Estimates, from a fitted model

For each compound: ML-estimated bandgap [electron-volts]; ML-estimated total thermal conductivity [W/(m K)]; ML-estimated enthalpy of formation ΔH_f [eV per atom]; ML-estimated Young's modulus [GPa]
Yb2HgSe4 1.38 1.13 -1.42 49.6
NaPrIn4Se8 1.72 0.75 -1.02 46.8
Ca4DyB3O9.95S0.05 6.14 2.20 -3.28 114
Ag3PbSc3S7 1.57 0.80 -1.26 78
La4InSbSe9 1.50 0.57 -1.67 64
Ag0.03Mg2.97Sb2 0.87 1.60 -0.48 40.2
GeZnSiS4 2.87 1.38 -0.74 54
K1.001Ba0.998Ce0.001PO4 7.34 1.86 -3.02 67
YbBi2Cl0.96F0.04O4 2.28 1.97 -2.16 94
Gd2HgTe4 0.84 0.78 -1.19 43.2
Fe0.15Te2Ru0.85 0.26 4.60 -0.37 174
Mg2SiSe4 3.02 1.66 -1.12 67
Y0.92In0.08BiSbClO4 2.26 1.59 -2.16 95
TbAsFeSe 0.28 2.52 -1.17 93
Cu0.5GePb1.4875Ca0.2625Se4 1.13 0.426 -0.53 45.1
H3C6IrS3F13 3.57 1.40 -1.18 12.3